At the ML-r2SCAN+rVV10 with HSE06 band edges level, Pnma IrGe(001) on Fm-3m SnF3(100) (remark: this method failed a lab check) shows a ΦBn of 1.29 eV.